SrZnO2 (#152), temp. 300 K / ML-r²SCAN+U / lattice thermal diffusivity 0.79 mm²/s